Estimates, from a fitted model

For each compound: ML-estimated enthalpy of formation from the elements [eV/at.]; ML-estimated highest phonon frequency [cm⁻¹]; ML-estimated Debye temperature [K]
lithium potassium gallium hydride Li₂KGa₃H₁₂: -0.18 1881 280
NdSeF (P6₃/mmc): -3.2 304 311
cadmium oxide Cd₂O: -0.73 344 205
lutetium bromide LuBr₃: -2.1 209 136
Cu₃Se₄Te₅: -0.09 210 197
SnRu intermetallic: -0.19 237 301
MgCuPt₂ intermetallic: -0.52 270 299
LiHg2: -0.33 214 143
Y₆Al₂S₃O₉: -3.5 663 480
TiIr₇ intermetallic: -0.37 224 402
TbAsS₄: -1.0 441 257
rubidium sodium bismuth bromide Rb₂NaBiBr₆: -1.5 182 139
magnesium carbide Mg₂C: -0.06 405 795
rubidium nickel hydride Rb₂NiH₄: -0.24 1921 191
MnK2SO5 (C2/c): -2.1 1223 328
CoH6N2I2: -0.41 2749 202